Crystal & Theory & Remark & Result \\
\hline
junction between KNbO3 and PbSnO3, strained to BiScO3 (001) & an ML model of a dielectric-dependent hybrid with spin–orbit coupling & this method failed a lab check & conduction band offset ΔEc (positive if lower in KNbO3) 0.58 eV \\
junction between BaxSr1−xTiO3 (x = 0.5) and AgNbO3, strained to LSAT (001) & an ML model of a dielectric-dependent hybrid with spin–orbit coupling & this method failed a lab check & conduction band offset ΔEc (positive if lower in Ba0.5Sr0.5TiO3) -0.58 eV \\
β-Ga2O3/β-In0.5Ga1.5O3 on β-AlIn0.5Ga0.5O3(010) & an ML model of a dielectric-dependent hybrid with spin–orbit coupling & this method failed a lab check & conduction band offset ΔEc (positive if lower in β-Ga2O3) -0.42 eV \\
SrHf0.5Ti0.5O3/KNbO3 on SrTiO3(001) & an ML model of a dielectric-dependent hybrid with spin–orbit coupling & this method failed a lab check & conduction band offset ΔEc (positive if lower in SrHf0.5Ti0.5O3) -1.68 eV \\
junction between PbHfO3 and SrxPb1−xHfO3 (x = 0.5), strained to K0.5Ag0.5NbO3 (001) & an ML model of a dielectric-dependent hybrid with spin–orbit coupling & this method failed a lab check & conduction band offset ΔEc (positive if lower in PbHfO3) 0.91 eV \\
junction between CaSnO3 and SrSnO3, strained to GdScO3 (001) & an ML model of a dielectric-dependent hybrid with spin–orbit coupling & this method failed a lab check & conduction band offset ΔEc (positive if lower in CaSnO3) -0.34 eV \\
junction between β-Al0.75In0.5Ga0.75O3 and β-Al0.25In0.25Ga1.5O3, strained to β-Al1.5In0.25Ga0.25O3 (010) & an ML model of a dielectric-dependent hybrid with spin–orbit coupling & this method failed a lab check & conduction band offset ΔEc (positive if lower in β-Al0.75In0.5Ga0.75O3) 0.07 eV \\
junction between KxAg1−xSbO3 (x = 0.5) and KTaO3, strained to YScO3 (001) & an ML model of a dielectric-dependent hybrid with spin–orbit coupling & this method failed a lab check & conduction band offset ΔEc (positive if lower in K0.5Ag0.5SbO3) 2.01 eV \\
junction between β-(InxGa1−x)2O3 (x = 0.125) and β-Al1.25In0.25Ga0.5O3, strained to β-Al1.25Ga0.75O3 (001) & an ML model of a dielectric-dependent hybrid with spin–orbit coupling & this method failed a lab check & conduction band offset ΔEc (positive if lower in β-In0.25Ga1.75O3) 0.90 eV \\
junction between Ba0.5Sr0.5Ti0.5Ge0.5O3 and BiScO3, strained to KTaO3 (001) & an ML model of a dielectric-dependent hybrid with spin–orbit coupling & this method failed a lab check & conduction band offset ΔEc (positive if lower in Ba0.5Sr0.5Ti0.5Ge0.5O3) -0.02 eV \\
β-Al1.5In0.5O3/β-Al0.5In0.5GaO3 on β-Al0.75Ga1.25O3(010) & an ML model of a dielectric-dependent hybrid with spin–orbit coupling & this method failed a lab check & conduction band offset ΔEc (positive if lower in β-Al1.5In0.5O3) -0.95 eV \\
junction between SrxPb1−xHfO3 (x = 0.5) and SrxPb1−xZrO3 (x = 0.5), strained to LaScO3 (001) & an ML model of a dielectric-dependent hybrid with spin–orbit coupling & this method failed a lab check & conduction band offset ΔEc (positive if lower in Sr0.5Pb0.5HfO3) 0.08 eV \\